Within ML-r²SCAN, ScRh3 on Si(111) is found to have an areal energy density of the interface of -1.80 J/m2. BeCrTi(GeO4)3 [R3c] was studied in ML-r2SCAN+U (remark: without LO-TO splitting), where its ω_max(Γ) equals 1015 1/cm. Within ML-r2SCAN with HSE06 band edges, a Ca-on-Y substitution in Sr6Y2Al4O15 [C2] (remark: further charges may be stable) is found to have a trap level Et − Ev (0/-1) of 1.31 eV. Within an ML model of the study of a defect (r2SCAN, against HSE06's band edges), a N-on-O substitution in Bi2ZrO5 [P1] (remark: further charges may be stable) is found to have a ΔEf of the defect at midgap under optimal growth conditions for its formation of 3.02 eV.